Approximate values from a learned model for real and hypothetical materials (not simulated directly)

DyRu₂SiC (space group Cmcm, No. 63), neutral C-site vacancy, under carbon-rich conditions
functional: ML-r2SCAN
defect formation enthalpy ΔHf: 1.51 eV

1L-HfS₂ on a Ti(0001) electrode
functional: ML-r²SCAN+rVV10
unrelaxed separation energy per unit area: 3.16 J/m²

GaAl₄Sb₅ (gallium aluminum antimonide) (space group Imm2, No. 44), Al-on-Sb antisite defect
functional: ML-r²SCAN with HSE06 band edges
remark: further charges may be stable
(+1/0) thermodynamic transition level above the valence band edge: 0.18 eV

La0.5Bi0.5Al0.25Sc0.75O3/Ba0.5Ca0.5SnO3 on PrScO3(001)
functional: an ML model of a dielectric-dependent hybrid with spin–orbit coupling
remark: this method failed a lab check
barrier height for electrons going from the first layer to the second layer: -1.27 eV

Zn₆As₃P (space group Ia-3, No. 206)
functional: ML-r²SCAN+rVV10
formation energy: -0.18 eV atom⁻¹

(In₂O₃)₀.₄₂₇(Ga₂O₃)₀.₂₈₂(ZnO)₀.₂₉₁ glass
functional: ML-r²SCAN+rVV10
remark: a learned potential made the glass
ΔEf: -1.82 eV atom⁻¹

Lu3CdN (space group Pm-3m)
functional: ML-r2SCAN
predicted energy band gap: 0.00 eV

HgGeO₃ (space group C2/m, No. 12), at a temperature of 300 K
functional: ML-r²SCAN+rVV10
kL (no isotope scattering): 6.6 W/m·K

Na₃Li₃TaNbTe₈ (space group P2₁, No. 4)
functional: ML-r2SCAN
ion-clamped dielectric constant (r²SCAN): 6.24

Ni9ZnAs2 (space group I4/mmm)
functional: ML-PBEsol
intrinsic resistivity at 300 K: 23.0 μΩ-cm

magnesium silicon arsenide (space group I-42d, No. 122), N substitutional on As
functional: ML-r²SCAN+rVV10 with HSE06 band edges
remark: further charges may be stable
(0/-1) thermodynamic transition level above the valence band edge: 1.76 eV

Rb₂Ba₃Na₂Br₁₀ (rubidium barium sodium bromide) (space group R-3c, No. 167)
functional: ML-r²SCAN+rVV10
average electron effective mass: 0.42 m_0

ZnBe₂Se₃ (zinc beryllium selenide) (space group Cc, No. 9), neutral Se-site vacancy, under selenium-rich conditions
functional: ML-B3LYP
defect formation enthalpy ΔHf: 4.01 eV

GeS (space group Ama2)
functional: ML-HSE06
predicted energy band gap: 1.13 eV

ThTcGaH₂ (thorium technetium gallium hydride) (space group Cmcm, No. 63)
functional: ML-r2SCAN
elastic shear modulus: 46.8 GPa

CsCaSiTe₃ (space group P-31m, No. 162)
functional: ML-r2SCAN
elastic shear modulus: 11.2 GPa

In₀.₂₅Al₀.₃₇₅Ga₀.₃₇₅As/GaAs heterojunction on GaAs(001)
functional: ML-HSE06 with spin–orbit coupling
remark: this method failed a lab check
barrier height for holes going from the first layer to the second layer: -0.11 eV

Rh₂Sn on a CdZnTe₂(001) substrate
functional: ML-r2SCAN
interface energy: 0.78 J/m²

intermetallic TaNi₂Cu (space group I4/mmm, No. 139)
functional: ML-PBEsol
intrinsic resistivity at 300 K: 22.9 μΩ-cm

SrMnGe3 (space group I4mm)
functional: ML-r2SCAN
elastic shear modulus: 33.8 GPa

TlCd₆In₃GaSb₁₇ (space group I-42d, No. 122), (101) facet
functional: ML-r²SCAN+rVV10
E_surf: 0.51 J/m²

intermetallic Ta₂V₃Ru (space group P6₃/mmc, No. 194)
functional: ML-r²SCAN+rVV10
predicted energy band gap: 0.00 eV

(Ta₂O₅)₀.₂₄(TiO₂)₀.₄₅(Sc₂O₃)₀.₂₀₂(Al₂O₃)₀.₁₀₉ glass
functional: ML-r2SCAN
remark: a learned potential made the glass
zero-frequency dielectric constant: 20.2

NaSr₂EuF₈ (sodium strontium europium fluoride) (space group I4/mmm, No. 139)
functional: ML-HSE06
predicted energy band gap: 5.31 eV